Predictions of a model fitted to DFT for materials that may not exist (not calculations)

Q: What does ML-r²SCAN+rVV10 give for amorphous (TeO2)0.69(ZrO2)0.21(SiO2)0.1 (remark: a learned potential made the glass)?
A: The Young modulus is 53 GPa.

Task: estimate the ML-r²SCAN+rVV10 result for amorphous Ga13Sb36Te51 (at.%) (remark: a learned potential made the glass).
Answer: Young modulus 23.9 GPa

Task: estimate the ML-r²SCAN+rVV10 result for amorphous Sb43P12Se24S21 (at.%) (remark: a learned potential made the glass).
Answer: Young modulus 22.6 GPa

Task: estimate the ML-DFT (r2SCAN) result for amorphous Fe60Ta19C8Co13 (remark: a learned potential made the glass; the modulus is about 15% above a fully relaxed glass's).
Answer: Young modulus 158 GPa

Task: estimate the ML-r²SCAN+rVV10 result for amorphous Hf₃₃.₅Mg₂.₁O₅₄.₇N₉.₇ (remark: a learned potential made the glass).
Answer: Young modulus 156 GPa

Q: What does ML-r²SCAN+rVV10 give for amorphous Zr93Co7 (at.%, 2.202 g/cm3) (remark: a learned potential made the glass)?
A: The Young modulus is 67 GPa.

Q: What does ML-r²SCAN+rVV10 give for amorphous Si59Al30N11 oxide (remark: a learned potential made the glass)?
A: The Young modulus is 80 GPa.

Q: What does ML-r²SCAN+rVV10 give for amorphous Si0.57La0.27Al0.16O0.749N0.691 (remark: a learned potential made the glass)?
A: The Young modulus is 122 GPa.

Q: What does ML-r²SCAN+rVV10 give for amorphous Si89B6Y5 oxide (remark: a learned potential made the glass)?
A: The Young modulus is 64 GPa.

Q: What does ML-r²SCAN+rVV10 give for amorphous In12Si5As47Se36 (at.%) (remark: a learned potential made the glass)?
A: The Young modulus is 25.2 GPa.

Q: What does ML-r²SCAN+rVV10 give for amorphous Co51Ti38Ta11 oxide (remark: a learned potential made the glass)?
A: The Young modulus is 109 GPa.

Task: estimate the ML-r²SCAN+rVV10 result for amorphous (SiO2)0.561(B2O3)0.22(SrO)0.22 (remark: a learned potential made the glass).
Answer: Young modulus 50.3 GPa

Q: What does ML-DFT (r2SCAN) give for amorphous Co57Ni26Ge7B10 (at.%) (remark: a learned potential made the glass; the modulus is about 15% above a fully relaxed glass's)?
A: The Young modulus is 142 GPa.

Task: estimate the ML-r²SCAN+rVV10 result for amorphous Al0.44W0.39Si0.17O1.499N0.448 (remark: a learned potential made the glass).
Answer: Young modulus 102 GPa

Task: estimate the ML-DFT (r2SCAN) result for amorphous Co73N20Si7 (remark: a learned potential made the glass; the modulus is about 15% above a fully relaxed glass's).
Answer: Young modulus 161 GPa

Q: What does ML-r²SCAN+rVV10 give for amorphous Ge21Si28Sb16Se35 (at.%) (remark: a learned potential made the glass)?
A: The Young modulus is 38.6 GPa.

Q: What does ML-r²SCAN+rVV10 give for amorphous Al0.6Si0.36P0.04O1.126N0.396 (remark: a learned potential made the glass)?
A: The Young modulus is 152 GPa.

Task: estimate the ML-r²SCAN+rVV10 result for amorphous Si65Mo17H14O4 at 2.481 g/cm³ (remark: a learned potential made the glass).
Answer: Young modulus 135 GPa

Task: estimate the ML-r²SCAN+rVV10 result for amorphous La94O6 at 1.651 g/cm³ (remark: a learned potential made the glass).
Answer: Young modulus 27.0 GPa

Q: What does ML-r²SCAN+rVV10 give for amorphous As22Sb29Te49 (at.%) (remark: a learned potential made the glass)?
A: The Young modulus is 21.8 GPa.

Q: What does ML-r²SCAN+rVV10 give for amorphous (Ga2O3)0.344(ZnO)0.473(In2O3)0.183 (remark: a learned potential made the glass)?
A: The Young modulus is 104 GPa.

Q: What does ML-r²SCAN+rVV10 give for amorphous Ba43In9Te27Se21 (remark: a learned potential made the glass)?
A: The Young modulus is 30.2 GPa.

Q: What does ML-r²SCAN+rVV10 give for amorphous (HfO2)0.817(La2O3)0.095(Al2O3)0.089 (remark: a learned potential made the glass)?
A: The Young modulus is 133 GPa.

Task: estimate the ML-r²SCAN+rVV10 result for amorphous Ta47Pt33Al20 oxynitride with 30% N (remark: a learned potential made the glass).
Answer: Young modulus 121 GPa